# Properties predicted by machine learning for materials that may not exist (not calculations)

Crystal  Symmetry  System  Method  Remark  Result
Sr4BiPO  Cccm  interstitial O, in the growth that favours it most  ML-r2SCAN with HSE06 band edges  further charges may be stable  formation energy with the Fermi level at midgap 1.46 eV
Fm-3m Li3Sb(111) on Fd-3m Si(100), fit 3  -  -  ML-r2SCAN+rVV10 with HSE06 band edges  -  valence band discontinuity ΔEv (positive if higher in the film) 0.27 eV